compound  functional  remark  CN_avg
amorphous C66Ni34 at 2.504 g/cm³  ML-r²SCAN+rVV10  a learned potential made the glass; the potential biases the coordination  4.5
a-Se0.9Bi0.06In0.04  ML-r²SCAN+rVV10  a learned potential made the glass  2.3
a-As0.44Se0.35Zn0.11Ge0.1  ML-r²SCAN+rVV10  a learned potential made the glass  3.0
amorphous Co57Fe37B6  ML-DFT (r2SCAN)  a learned potential made the glass  12.6
a-S0.44Sb0.35Ga0.21  ML-r²SCAN+rVV10  a learned potential made the glass  3.0
a-Se0.56Sb0.32Ge0.12  ML-r²SCAN+rVV10  a learned potential made the glass  2.6
amorphous silicon-carbon-nitrogen (58 at.% Si, 35 at.% C and 7 at.% N, mass density 2.613 g cm⁻³)  ML-r²SCAN+rVV10  a learned potential made the glass; the potential biases the coordination  3.8
amorphous P3Li4Se52S41  ML-r²SCAN+rVV10  a learned potential made the glass  2.2
amorphous Sb17Lu27Te41Se15  ML-r²SCAN+rVV10  a learned potential made the glass  4.2
a-S0.86C0.09B0.05 (mass density 2.176 g cm⁻³)  ML-r²SCAN+rVV10  a learned potential made the glass; the potential biases the coordination  2.4
amorphous W50H25C16N9 at 1.770 g/cm³  ML-r²SCAN+rVV10  a learned potential made the glass; the potential biases the coordination  6.2
amorphous Ni67H13Al9Si11 at 2.322 g/cm³  ML-r²SCAN+rVV10  a learned potential made the glass; the potential biases the coordination  8.9
amorphous Co68Fe17B15  ML-DFT (r2SCAN)  a learned potential made the glass  12.3
amorphous Si50H27Fe15B8 at 2.081 g/cm³  ML-r²SCAN+rVV10  a learned potential made the glass; the potential biases the coordination  4.7
Fe0.73Co0.18B0.09 amorphous alloy  ML-DFT (r2SCAN)  a learned potential made the glass  12.5
a-Te0.85Se0.11Si0.04  ML-r²SCAN+rVV10  a learned potential made the glass  2.3
amorphous Sb46Ag8Se46  ML-r²SCAN+rVV10  a learned potential made the glass  3.0
amorphous Ca66Al34  ML-DFT (r2SCAN)  a learned potential made the glass  12.0
Co0.61B0.33W0.06 amorphous alloy  ML-DFT (r2SCAN)  a learned potential made the glass  11.8
amorphous Ge29S19Se52  ML-r²SCAN+rVV10  a learned potential made the glass  2.6
a-Se0.66As0.21Si0.13  ML-r²SCAN+rVV10  a learned potential made the glass  2.4
a-Sb0.54Se0.38Te0.08  ML-r²SCAN+rVV10  a learned potential made the glass  2.7
a-BCNH (atomic ratio B:C:N:H = 69:8:9:14, mass density 2.025 g cm⁻³)  ML-r²SCAN+rVV10  a learned potential made the glass; the potential biases the coordination  5.0
Co0.74Ti0.17Nb0.09 amorphous alloy  ML-DFT (r2SCAN)  a learned potential made the glass  12.6
Hf0.76Ge0.14P0.1 amorphous alloy  ML-r²SCAN+rVV10  a learned potential made the glass  11.6
a-Hf0.53N0.47 (mass density 2.531 g cm⁻³)  ML-r²SCAN+rVV10  a learned potential made the glass; the potential biases the coordination  6.1
a-Se0.51Si0.28Ge0.21  ML-r²SCAN+rVV10  a learned potential made the glass  2.9
amorphous Ta87Si13  ML-DFT (r2SCAN)  a learned potential made the glass  12.5
a-CH (atomic ratio C:H = 93:7, mass density 2.746 g cm⁻³)  ML-r²SCAN+rVV10  a learned potential made the glass; the potential biases the coordination  3.4
amorphous B60N24Si16 at 2.143 g/cm³  ML-r²SCAN+rVV10  a learned potential made the glass; the potential biases the coordination  4.0
amorphous Sn84H16 at 2.372 g/cm³  ML-r²SCAN+rVV10  a learned potential made the glass; the potential biases the coordination  3.6
a-S0.67P0.26Ge0.07  ML-r²SCAN+rVV10  a learned potential made the glass  2.5